Estimates, from a fitted model

ML-estimated room-temperature thermal conductivity [W/(m K)]
LiAl0.24Mn0.76 (Fd-3m) 13.9
InGa2As3 9.0
Zn0.8Co0.2Pt 62
Mg2AgGaS4 1.58
SrCd3S4 1.84
TiO1.92Se0.08 4.05
BaTaTe5 2.74
Tb10Ga3PO22 2.20
NaY0.1Lu0.9F4 3.26
Ba2O 5.4
YRu3 (P-1) 13.1
Be2ZnP2 8.3
BaCa3Si2 1.47
Sc0.41Zr0.5F3.59 3.82
AgLi3SiO4 2.24
NaTl2I3 0.283